rhombohedral HgSr2Ba2As6 (space group R3c)
functional: ML-hybrid DFT (HSE06)
estimated smallest direct gap: 1.14 eV

cubic MgP2N2 (space group F-43m)
functional: ML-hybrid DFT (HSE06)
estimated smallest direct gap: 3.38 eV

orthorhombic BeCdSe2 (space group Pna21)
functional: ML-DFT (r2SCAN)
estimated smallest direct gap: 2.37 eV

Sn12Ge5 (space group Fd-3m)
functional: ML-hybrid DFT (HSE06)
estimated smallest direct gap: 0.58 eV

triclinic Si4H6N4O8 (space group P-1)
functional: ML-hybrid DFT (HSE06)
estimated smallest direct gap: 6.77 eV

Tl3OBr (space group P42/mmc)
functional: ML-hybrid DFT (HSE06)
estimated smallest direct gap: 1.66 eV

Cr2SiOS4 (space group R3m)
functional: ML-r2SCAN+rVV10
estimated smallest direct gap: 1.29 eV

triclinic RbBr6Cu (space group P1)
functional: ML-r2SCAN+rVV10
estimated smallest direct gap: 0.91 eV

tetragonal Rb2CCl5 (space group I4mm)
functional: ML-r2SCAN+rVV10
estimated smallest direct gap: 3.19 eV

trigonal HfGa2F6 (space group P-3m1)
functional: ML-r2SCAN+rVV10
estimated smallest direct gap: 2.28 eV

Eu2Sc3Al10Fe5O30 (space group P-6m2)
functional: ML-hybrid DFT (HSE06)
estimated smallest direct gap: 2.35 eV

tetragonal ZnLi2SiO4 (space group I-4)
functional: ML-GW (G₀W₀@r2SCAN)
estimated smallest direct gap: 7.61 eV

hexagonal Li2O2 (space group P63/mmc)
functional: ML-hybrid DFT (HSE06)
estimated smallest direct gap: 4.34 eV

monoclinic Cd3Be4MgSrO9 (space group Pm)
functional: ML-r2SCANh
estimated smallest direct gap: 3.22 eV

triclinic MgCo2P2Tl8F2 (space group P-1)
functional: ML-hybrid DFT (HSE06)
estimated smallest direct gap: 0.81 eV

rhombohedral Fe2Ba3O6 (space group R-3)
functional: ML-hybrid DFT (HSE06)
estimated smallest direct gap: 4.00 eV

orthorhombic CsAlO6P (space group Fddd)
functional: ML-DFT (r2SCAN)
estimated smallest direct gap: 1.75 eV

trigonal CeAgKBr6 (space group P-31c)
functional: ML-r2SCAN+rVV10
estimated smallest direct gap: 0.77 eV

orthorhombic AlKCs2O3 (space group Cmme)
functional: ML-hybrid DFT (HSE06)
estimated smallest direct gap: 4.46 eV

triclinic C11H11PuN4O (space group P-1)
functional: ML-hybrid DFT (HSE06)
estimated smallest direct gap: 2.64 eV

triclinic MgMn2Si2O8F2 (space group P-1)
functional: ML-hybrid DFT (HSE06)
estimated smallest direct gap: 2.74 eV

orthorhombic WZn4Ba3O9 (space group Pmma)
functional: ML-r2SCAN0
estimated smallest direct gap: 2.12 eV

monoclinic BiZnF5 (space group C2/c)
functional: ML-hybrid DFT (HSE06)
estimated smallest direct gap: 5.91 eV

triclinic ordered Mg0.25Zn0.25Cd0.5Te0.25Se0.75 (space group P-1)
functional: ML-hybrid DFT (HSE06)
estimated smallest direct gap: 1.98 eV